A fitted model's guesses for real and hypothetical materials (not simulated directly)

With an ML model of the study of adsorption in HSE06 (starting from r2SCAN's structures), we obtain for the (100) surface of ZnBeGe2N4 (space group I-4) an adsorption energy of CO by HSE06 of -1.7 eV.